ML estimates for known or invented materials.

- La dissolved in Ir at 650 K: ML-r2SCAN ΔG_seg (bulk → GB) -2.20 eV
- Zr in Ni at 600 K: ML-r2SCAN ΔG_seg (bulk → GB) -1.14 eV
- Ba dissolved in Rh at 600 K: ML-r2SCAN ΔG_seg (bulk → GB) -2.16 eV
- Ga dissolved in Co at 450 K: ML-r2SCAN ΔG_seg (bulk → GB) -0.20 eV
- O dissolved in Cu at 700 K: ML-r2SCAN ΔG_seg (bulk → GB) -0.82 eV
- O dissolved in Rh at 600 K: ML-r2SCAN ΔG_seg (bulk → GB) -1.18 eV
- Te in Ru at 600 K: ML-r2SCAN ΔG_seg (bulk → GB) -1.02 eV
- Hg dissolved in Pt at 700 K: ML-r2SCAN ΔG_seg (bulk → GB) -0.33 eV
- La dissolved in Ni at 550 K: ML-r2SCAN ΔG_seg (bulk → GB) -2.20 eV
- iodine in hexagonal close-packed cobalt at 600 K: ML-r2SCAN ΔG_seg (bulk → GB) -1.16 eV
- Ta dissolved in W at 500 K: ML-r2SCAN ΔG_seg (bulk → GB) -0.23 eV
- Te in Al at 900 K: ML-r2SCAN ΔG_seg (bulk → GB) -1.07 eV